Approximate values from a learned model for materials that may not exist (not first-principles results).

Calculations on amorphous In62Te27Ga11 oxide with ML-r²SCAN (remark: a learned potential made the glass) yield a dielectric constant κ (static) of 16.
With ML-HSE, we obtain for SiHf15O32 (space group P1, No. 1) a predicted Eg of 5.9 eV.
Calculations on the (114) face of Ba3Zn4Ge4 (space group Immm, No. 71) with ML-r²SCAN yield a work function φ of 3.2 eV.
Calculations on BaHf0.25Ti0.75O3/Ba0.5Pb0.5Hf0.25Ge0.75O3 on GdScO3(001) with an ML model of a dielectric-dependent hybrid + SOC (remark: this method failed a lab check) yield a conduction-band offset (Ba0.5Pb0.5Hf0.25Ge0.75O3 minus BaHf0.25Ti0.75O3) of 0.3 eV.
Calculations on the junction between β-Al0.5In0.25Ga1.25O3 and β-AlGaO3 (substrate: β-Al1.5In0.25Ga0.25O3(−201)) with an ML model of a dielectric-dependent hybrid + SOC (remark: this method failed a lab check) yield a valence-band offset (β-Al0.5In0.25Ga1.25O3 minus β-AlGaO3) of 0.4 eV.
Calculations on a-SiO2/(Lu,Mo)Ox/a-HfO2 (Lu:Mo = 75:25 in the interlayer) with ML-r²SCAN (remark: a learned potential made the glass; this method failed a lab check; the HfO2 is largely crystalline) yield a threshold voltage shift of -0.15 V.
Calculations on a substitutional Sn impurity at the As site in Ta4Co5As5 (space group I-4, No. 82) (at the defect's most favorable μ limit) with ML-r2SCAN with HSE06 band edges (remark: further charges may be stable) yield a formation energy (EF = Eg/2) of 0.7 eV.
With ML-r²SCAN, we obtain for the (001) face of Rb2KYH6 (space group P21, No. 4) an E_vac − E_VBM of 4.1 eV.